{"compound": "cubic Ba₂AuScO₆", "space_group": "Fm3̄m", "method": "ML-r2SCAN and HSE06", "ion-clamped dielectric constant": 5.32}
{"compound": "Ac14Mo5O36", "space_group": "C2", "method": "ML-DFT (r2SCAN)", "r2SCAN high-frequency relative permittivity": 4.22}
{"compound": "trigonal RuGeO₄", "space_group": "P321", "method": "ML-hybrid DFT (HSE06)", "ion-clamped dielectric constant": 7.52}
{"compound": "tetragonal ErAlCu₃BiS₆", "space_group": "P4̄m2", "method": "ML-hybrid DFT (HSE06)", "ion-clamped dielectric constant": 7.23}
{"compound": "orthorhombic CsMnPO₄", "space_group": "Pnma", "method": "ML-DFT (r2SCAN)", "ion-clamped dielectric constant": 2.76}
{"compound": "RbCa(CO3)F", "space_group": "P21", "method": "ML-hybrid DFT (HSE06)", "ion-clamped dielectric constant": 2.29}
{"compound": "monoclinic Ag₂As₃P₃H₄O₁₈", "space_group": "P2₁", "method": "ML-hybrid DFT (HSE06)", "ion-clamped dielectric constant": 2.65}
{"compound": "orthorhombic CrGeC₂", "space_group": "Pna2₁", "method": "ML-hybrid DFT (HSE06)", "ion-clamped dielectric constant": 12.9}
{"compound": "monoclinic Sn₂GeAs₄O₁₆", "space_group": "P2₁/c", "method": "ML-DFT (r2SCAN)", "r2SCAN high-frequency relative permittivity": 3.15}
{"compound": "rhombohedral Zr₂Ti₂ZnO₃F₁₂", "space_group": "R3̄", "method": "ML-hybrid DFT (HSE06)", "ion-clamped dielectric constant": 2.75}
{"compound": "CuSc2VO6", "space_group": "Cm", "method": "ML-hybrid DFT (HSE06)", "ion-clamped dielectric constant": 4.62}
{"compound": "tetragonal Ba₃Fe₂O₅Te", "space_group": "P4/mmm", "method": "ML-DFT (r2SCAN)", "r2SCAN high-frequency relative permittivity": 6.30}
{"compound": "tetragonal TiGe₂O₄", "space_group": "P4₂/mbc", "method": "ML-DFT (r2SCAN)", "r2SCAN high-frequency relative permittivity": 6.24}
{"compound": "triclinic Y₂HfMg₂ZrN₆", "space_group": "P1̄", "method": "ML-DFT (r2SCAN)", "r2SCAN high-frequency relative permittivity": 7.80}
{"compound": "monoclinic AlGeO₃", "space_group": "P2₁/m", "method": "ML-hybrid DFT (HSE06)", "ion-clamped dielectric constant": 3.13}
{"compound": "monoclinic Tm₂BiAlO₆", "space_group": "P2₁/c", "method": "ML-DFT (r2SCAN)", "r2SCAN high-frequency relative permittivity": 4.88}